Compound  Symmetry  Method  Static relative permittivity
Lu<sub>2</sub>Te<sub>4</sub>O<sub>11</sub>  No. 47  ML-r2SCAN  19.5